Ca2Mg9Ga4Co3Cu3Rh7 (space group #115) | ML-r²SCAN | plasma frequency: 2.99 eV
NiBe2 (space group #139) | ML-r²SCAN | plasma frequency: 6.44 eV
ZrFe6Ir2Pt3 (space group #194) | ML-r²SCAN | plasma frequency: 3.12 eV
BaMn2Al9 (space group #191) | ML-r²SCAN | plasma frequency: 2.89 eV
CoW3 (space group P21/m) | ML-r²SCAN | plasma frequency: 4.00 eV
Cu14ZnGa (space group #123) | ML-r²SCAN | plasma frequency: 7.91 eV
Zr2ScNi4Sb3 (space group #164) | ML-r²SCAN | plasma frequency: 2.22 eV
Y2RhSn (space group #221) | ML-r²SCAN | plasma frequency: 4.68 eV